# Surrogate-model predictions for materials that may not exist (not simulated directly)

Fd-3m ZnRh2O4(110) on C2/c NdB3O6(10-1) by ML-r²SCAN+rVV10 with HSE06 band edges (remark: 4f levels left out) -> E_v(ZnRh₂O₄) - E_v(NdB₃O₆) 1.65 eV
Ba8In6O17 (Ibam) by ML-DFT (r2SCAN) -> static dielectric constant ε_0 21.9
Ge₁₇.₅Si₈.₁Sn₆.₁Ga₂O₆₆.₃ glass by ML-DFT (r2SCAN) (remark: a learned potential made the glass) -> DC dielectric constant 6.67
GaSb₀.₈₇₅As₀.₁₂₅–Al₀.₁₂₅In₀.₈₇₅As heterointerface, coherently strained to (001)-oriented GaAs₀.₇₅Sb₀.₂₅ by ML-HSE06 + SOC (remark: this method failed a lab check) -> E_v(GaAs₀.₁₂₅Sb₀.₈₇₅) - E_v(In₀.₈₇₅Al₀.₁₂₅As) 0.75 eV
tetragonal Na₂BaTiO₄ (#121) by ML-DFT (r2SCAN) -> effective hole mass 3.9 m0
tetragonal Ca₂Cu₃As₂P₂Pd (#115) by ML-DFT (r2SCAN) -> ħω_p 4.03 eV
Si–Ca–O–N glass (30.7 at.% Si, 11.9 at.% Ca, 25.2 at.% O and 32.1 at.% N) by ML-r²SCAN with HSE06's shift (remark: a learned potential made the glass; this method failed a lab check) -> estimated Tauc gap 4.95 eV
monoclinic SmMnF₇ (#14) by ML-r²SCAN+U -> electron effective mass m* 12.1 m0
Cmcm CsCuO(110) on R-3m Bi2Te3(0001) by ML-r²SCAN+rVV10 with HSE06 band edges -> E_v(CsCuO) - E_v(Bi₂Te₃) 0.70 eV
monoclinic Zr₄NiCuP₂ (#6), (011) face by ML-DFT (r2SCAN) -> electron work function 3.59 eV
orthorhombic Cu₃Sn (#59), neutral V_{Cu} center, Cu-rich by ML-DFT (r2SCAN) -> formation energy E_f 0.23 eV
hexagonal Ti(101̄0) deposited on β-Li₃Sb(111) by ML-r²SCAN+rVV10 with HSE06 band edges (remark: this method failed a lab check) -> electron injection barrier 0.28 eV
amorphous Al51Hf28La21 oxide by ML-r²SCAN+rVV10 (remark: a learned potential made the glass) -> formation energy per atom (E_form) -3.51 eV/atom
tetragonal PdCr(NH₃)₄O₄ (#141), one hydrogen and one nitrogen atom with their lattice sites swapped, charge: 0 by ML-DFT (r2SCAN) -> defect formation energy E_form of a closely spaced antisite pair 1.65 eV
Ge–Ge₀.₄₆₈₇₅Si₀.₅₃₁₂₅ heterointerface, coherently strained to (110)-oriented Si by ML-HSE06 + SOC (remark: this method failed a lab check) -> E_c(Si₀.₅₃₁₂₅Ge₀.₄₆₈₇₅) - E_c(Ge) -0.04 eV
Bi₂Al₂SrO₇ (R32, rhombohedral), Al-on-Bi antisite defect, growth conditions giving the lowest defect formation energy by ML-r²SCAN with HSE06 band edges (remark: further charges may be stable) -> formation energy (E_F = E_g/2) 1.62 eV
tetragonal Au₅GeSb (#123) by ML-DFT (r2SCAN) -> ħω_p 6.07 eV
amorphous Zr62Te27Nb11 oxide by ML-DFT (r2SCAN) (remark: a learned potential made the glass) -> DC dielectric constant 20.8
tetragonal Ba₂InZn₂ (#127) by ML-DFT (r2SCAN) -> ħω_p 3.40 eV
trigonal zinc(II) selenide (#154), Oᵢ center by an ML model of the study of a defect (r²SCAN+rVV10, against HSE06's band edges) (remark: further charges may be stable) -> defect formation energy for a midgap Fermi level, minimized over the allowed atomic chemical potentials 1.54 eV
tetragonal Ca₃Ge₂B₃IrPt₃ (#99) by ML-hybrid DFT (HSE06) -> estimated band gap 0.00 eV
Sb(0001) bonded to BaF₂(110) by ML-r²SCAN+rVV10 (remark: this method failed a lab check) -> reversible work per unit area to separate the interface into two free surfaces 0.19 J/m^2
InGeSe glass (atomic ratio In:Ge:Se = 22:41:37) by ML-r²SCAN with HSE06's shift (remark: a learned potential made the glass; this method failed a lab check) -> estimated Tauc gap 0.42 eV
Ca5Al10Te8S12 (R3) by ML-DFT (r2SCAN) -> average lattice thermal conductivity κ_L at 300 K without isotope scattering (Boltzmann transport equation, r2SCAN) 0.96 W/mK